crystal & symmetry & case & functional & depth of the defect's deepest level from the nearer band edge [eV] \\
\hline
monoclinic hafnia (HfO2) & P2_1/c & Mn_i & ML-r2SCAN, against HSE06's band edges & 2.60 \\